Estimates for ideal, clean interfaces

ML-r2SCAN+rVV10 run on I41md NbAs(001)/Ibam Ti6Ge5(110) interface finished: work of separation = 3.68 J/m²
ML-r2SCAN+rVV10 run on P-3m1 Sb2Te(0001)/Pm-3m NbRh3(110) interface finished: work of separation = 2.68 J/m²
ML-r2SCAN+rVV10 run on P63/mmc Hf(0001) on P42/mnm TaO2(101) finished: work of separation = 3.55 J/m²
ML-r2SCAN+rVV10 run on I4/mcm Co2B(101)/P4/mbm Ta3B2(110) interface finished: work of separation = 4.91 J/m²
ML-r2SCAN+rVV10 run on polar orthorhombic hafnia-structured ZrO2(210)/CuZn(110) interface (remark: this method failed a lab check: a work of adhesion's change between two substrates) finished: work of separation = 0.99 J/m²
ML-r2SCAN+rVV10 run on I4/mmm In(101)/P63/mcm Hf5Si3(0001) interface finished: work of separation = 2.55 J/m²
ML-r2SCAN+rVV10 run on Pnma Ni2Ge(001)/P63/mmc TaS2(0001) interface finished: work of separation = 1.85 J/m²
ML-r2SCAN+rVV10 run on R-3m SrZrN2(10-14)/Ama2 Sr2SnS4(100) interface finished: work of separation = 0.7 J/m²
ML-r2SCAN+rVV10 run on Pm-3m ScPt(110)/Cmc21 Sr2Nb2O7(010) interface (remark: this method failed a lab check: work of separation) finished: work of separation = 1.52 J/m²
ML-r2SCAN+rVV10 run on PbO(001)/Pb(001) interface (remark: this method failed a lab check: a work of adhesion's change between two substrates) finished: work of separation = 0.37 J/m²
ML-r2SCAN+rVV10 run on P63/mmc AuSn(0001)/P-421c Pd4Se(110) interface finished: work of separation = 2.87 J/m²
ML-r2SCAN+rVV10 run on Cmcm YSi(010)/Fm-3m Al(111) interface finished: work of separation = 1.84 J/m²